Note: every value here is a machine-learned estimate of the named method's result; none was calculated or measured. Some random noise has been added.

If you need the binding energy (neutral pair relative to its separate neutral parts, positive if bound) for the nearest-neighbour configuration of a single Bi atom replacing Si and Cu on the Si sublattice in 3C-SiC, surrogate HSE06 gives about 1.7 eV.
Entry for H substituting for O in the first coordination shell of an extra W atom between lattice sites in SnO: surrogate HSE06 pair stabilization energy (energy saved by combining two neutral defects into a neutral complex) = about 0.3 eV.
Going by surrogate HSE06, the pair binding strength (energy by which the neutral pair lies below its separate neutral constituents) for a vacant Zn site in wurtzite ZnO after capturing a single Pd interstitial should be about 4.7 eV.
The surrogate HSE06 data give the binding energy (neutral pair relative to its separate neutral parts, positive if bound) for the nearest-neighbour pair of one Sc atom in place of a host Ge atom and As substituting for O in GeO2 (P3121) as 2.39 eV.
When the Cl_O substitutional defect next to the Cu_Ti substitutional defect in rutile TiO2 (remark: all defects neutral) is treated with surrogate HSE06, the binding energy is 3.5 eV.
The surrogate HSE06 prediction for the pairwise binding energy of a complex of a single Zr interstitial and Hf at a site normally held by Ga at nearest-neighbour separation in GaP (remark: all defects neutral) is 1.0 eV.
For a single Se atom replacing S paired with a vacancy left by a missing Zn atom at nearest-neighbour distance in zinc-blende ZnS (remark: all defects neutral), we find the surrogate HSE06 pair binding energy to be about 0.51 eV.
According to surrogate HSE06, the pair binding energy for a single Nb atom replacing Al and the H_O substitutional defect on neighbouring sites in θ-Al2O3 (remark: all defects neutral) equals 2.0 eV.
We report the surrogate HSE06 binding energy (cost of moving the two defects far apart, all species neutral) for HfO2 (P21/c) with Mg substituting for Hf sitting right next to a single S atom replacing O as 1.38 eV.
Here the pair binding energy for a complex of B on the Ge sublattice and the Cl_i defect at nearest-neighbour separation in rutile GeO2 (remark: all defects neutral) is given by surrogate HSE06 as 4.1 eV.
At the surrogate HSE06 level, the defect-pair binding energy for one Ni atom adsorbed on the sheet and Au substituting for Te in adjacent positions in the monolayer MoTe2 lattice (remark: all defects neutral) is 0.66 eV.
Surrogate HSE06 predicts the pair stabilization energy (energy saved by combining two neutral defects into a neutral complex) for Mn at an interstitial site adjacent to Li at an interstitial site in ZnS (F-43m) to be about 0.9 eV.
Note on C (Fd-3m) containing substitutional W and substitutional La as nearest neighbours (remark: all defects neutral): pairwise binding energy with surrogate HSE06 is 2.5 eV.
Surrogate HSE06 | Ni substituting for Zn and the Ca_Zn substitutional defect in adjacent positions in the ZnTe (F-43m) lattice | pair stabilization energy (energy saved by combining two neutral defects into a neutral complex) | 0.4 eV
Next is H occupying one Te site adjacent to an interstitial Co atom in zinc-blende ZnTe, where surrogate HSE06 puts the pair stabilization energy (energy saved by combining two neutral defects into a neutral complex) at 2.50 eV.
The surrogate HSE06 number for the binding energy (separated minus paired, all defects neutral) of F on the Te sublattice immediately neighbouring Co at an interstitial site in ZnTe is 0.7 eV.
